Estimates, from a fitted model

# ML-estimated highest phonon frequency [cm⁻¹]; ML-estimated bulk modulus [GPa]; ML-estimated formation enthalpy [eV/atom]; ML-estimated volume per atom [Å³ per atom]
AgMo$_{3}$ (Pm$\bar{3}$n) | 272, 224, 0.21, 15.82
Eu$_{2}$CuWO$_{6}$ | 745, 139, -2.7, 12.66
Ag$_{2}$RuO$_{3}$ | 631, 121, -0.66, 12.96
Rb$_{3}$V$_{1.8}$Ru$_{0.2}$I$_{9}$ | 241, 11.9, -1.1, 39.6
Ba2CaMnNb2O9 | 807, 136, -3.1, 13.55
Cs3N | 281, 10.3, -0.11, 43.8
Cs2RbGdCl6 | 260, 17.4, -2.5, 36.3
Mg$_{0.99}$Fe$_{0.01}$O | 418, 166, -3.1, 9.28
RbBrF$_{4}$ | 540, 14.8, -1.7, 18.88
Al$_{0.03}$Si$_{0.97}$H$_{0.016}$O$_{1.972}$ | 1238, 60, -3.1, 13.17
SrIr0.1Pt0.9O3 | 662, 152, -1.8, 12.46
Y(BO2)3 | 1390, 155, -3.1, 9.69
AlCo3O6 (Cmmm) | 749, 212, -1.8, 9.21
ZnP2Se0.03N3.97 | 1154, 181, -0.62, 10.77
BSe$_{0.1}$S$_{0.9}$ | 1037, 41.9, -0.58, 14.64
KFe(WO$_{4}$)$_{2}$ | 1001, 41.0, -2.1, 16.25
Zr0.006SiSn0.994S4 | 540, 20.2, -0.64, 24.8
LaOSi | 558, 88, -2.4, 19.82
Mg$_{4}$InNiS$_{8}$ | 408, 65, -1.1, 19.77
Gd$_{3}$AlO$_{6}$ | 734, 145, -3.7, 13.65
NaRuC$_{2}$ (P4$_{2}$/mmc) | 1583, 74, 0.16, 14.67
Tl$_{2}$Co | 182, 58, 0.22, 20.4
K$_{6}$Be$_{2}$Ge$_{3}$Br$_{16}$ | 415, 12.9, -1.4, 31.9
MoAl$_{2}$ | 412, 157, -0.29, 14.99
MgZnSiO4 | 965, 124, -2.8, 11.31
AgBrF$_{6}$ | 597, 17.0, -1.0, 15.80
Cs3NbS4 | 446, 16.9, -1.5, 35.9
CuAl$_{0.96}$Cr$_{0.04}$O$_{2}$ | 793, 190, -2.4, 10.26
Sr$_{3}$Ta$_{2}$ZnO$_{9}$ | 843, 150, -3.1, 12.89
Hf$_{3}$Zn$_{3}$C | 583, 148, -0.56, 15.82
SCuTe$_{3}$ | 286, 38.4, -0.08, 25.7
Sc$_{6}$AsS$_{3.3}$Se$_{1.7}$ | 344, 97, -2.0, 18.68